# Output of a DFT surrogate for materials that may not exist

## Ca2SbBr [Cmce], (110) surface, from the bulk band edges
ML-HSE06 results
electron affinity: 2.1 eV

## MnAlSeO6 [C2/c]
ML-r2SCAN+U results
isochoric specific heat at 298 K: 0.59 J/(g K)